A fitted model's guesses for materials that may not exist

crystal, space group, functional, permittivity at 633 nm (ε2)
tetragonal Sc₂RhIn₈, P4/mmm, ML-DFT (r2SCAN), 30.1
Sc3Sn2Ru, P4/mmm, ML-DFT (r2SCAN), 21.8
tetragonal La₂MgPt₄Ag₃, P4̄m2, ML-DFT (r2SCAN), 14.8
trigonal HfMnAs₂, P3̄m1, ML-DFT (r2SCAN), 16.1
hexagonal Mn₄AuGaN₂, P6̄m2, ML-DFT (r2SCAN), 19.5
trigonal Zr₂₁Zn₁₇Pt₂₁W₄Se₇, P312, ML-DFT (r2SCAN), 21.5
rhombohedral YBr (yttrium monobromide), R3̄m, ML-r2SCAN+rVV10, 5.5
hexagonal Y₃Ti₆Zn₇NiPt₆, P6̄2m, ML-DFT (r2SCAN), 23.0
tetragonal Cu₂CdSb, P4/mmm, ML-DFT (r2SCAN), 29.4
La2Ni4Sb3P, P-4m2, ML-DFT (r2SCAN), 16.3
trigonal Fe₃ZrO₆, P3̄m1, ML-DFT (r2SCAN), 1.6
tetragonal Y₂NiPt₄Si₃, P4̄m2, ML-DFT (r2SCAN), 14.7
triclinic Ta₁₂Ge₃SbAs₁₁, P1̄, ML-r2SCAN+rVV10, 19.0
monoclinic Th₄Ti₈AsPdSe₅, P2₁/m, ML-DFT (r2SCAN), 18.8
monoclinic HfTa₂Pd₉, C2/m, ML-DFT (r2SCAN), 23.7
monoclinic Sc₂Fe₂CoRu, C2/m, ML-DFT (r2SCAN), 26.1
LaMgSc4Se8, R3m, ML-r2SCAN+rVV10, 0.4
ZrSc2B4, Immm, ML-DFT (r2SCAN), 13.2
BaB7Ge2, I4/mmm, ML-DFT (r2SCAN), 8.5
tetragonal MgIn₄Ge₄, I4/mmm, ML-DFT (r2SCAN), 33.2
cubic Ag₃In, Pm3̄m, ML-DFT (r2SCAN), 7.4
Ce2CrGe4Rh6, P-62m, ML-DFT (r2SCAN), 22.0
orthorhombic TiRuSe₂O₂, Pmm2, ML-r2SCAN+rVV10, 10.8
orthorhombic Ba₂₈In₂₁Co₁₄NiPt₁₅, Amm2, ML-DFT (r2SCAN), 14.3
monoclinic Ca₁₀Mg₃Ga₁₀Ag₂, P2₁/c, ML-DFT (r2SCAN), 18.4
tetragonal La₂Ir₃CuSn₄, P4̄m2, ML-DFT (r2SCAN), 12.0
rhombohedral Hf₂Sc₃B₂Au₂C₁₀, R3m, ML-DFT (r2SCAN), 11.2
orthorhombic CsLaMn₂C₁₀, Fddd, ML-DFT (r2SCAN), 5.1
La2Pt3Sn, P63/mmc, ML-DFT (r2SCAN), 20.1
Sr3C, P63/mcm, ML-r2SCAN+rVV10, 5.5
Ca2La2Bi2S, I4/mmm, ML-r2SCAN+rVV10, 7.2
orthorhombic TiCoRuIr, Pmmm, ML-DFT (r2SCAN), 35.0